Wherever a method is named below, the value is a machine-learned estimate of what it would give, not a calculation or measurement. Some random noise has been added.

The ML-estimated r2SCAN data give the relaxed work of separation (impurity left on the energetically preferred surface) for the TiAl(101)/HfO2(001) (tetragonal zirconia structure) interface after the addition of H at 0.42 monolayer coverage (remark: not checked against measurements) as 0.7 J/m2.
The ML-estimated r2SCAN number for the separation energy per unit area (after relaxation, impurity kept on the side that minimizes the energy) of Bi2O3(-101) (bismite structure) covered first with a sheet density of 3.3e14 H atoms per cm² and then with Ti(0001) (remark: not checked against measurements) is about 4.4 J/m².
The defect-pair binding energy for Sb on the O sublattice and substitutional S on the O site in adjacent positions in the orthorhombic Si2N2O lattice (remark: all defects neutral), according to ML-estimated HSE06, is -0.50 eV.
Estimated segregation energy (minimum dopant energy over interface sites minus its energy within the semiconductor) for the Pt2Si/Si(110) heterointerface hosting an extra Zr atom between lattice sites (remark: an idealized interface) (ML-estimated r2SCAN): -2.4 eV.
If you need the complex binding energy (sum of the two neutral formation energies minus that of the neutral pair) for a substitutional Cu atom and W at a site normally held by Ge in adjacent positions in the germanium lattice, ML-estimated HSE06 gives 0.5 eV.
For interstitial Co and the Mo-on-Sc substitution in adjacent positions in the bixbyite Sc2O3 lattice (remark: all defects neutral), we find the ML-estimated HSE06 defect-pair binding energy to be 1.93 eV.
